Rh10Al6La [P-31m] by ML-DFT-r2SCAN -> states at Fermi level 0.503 per eV per atom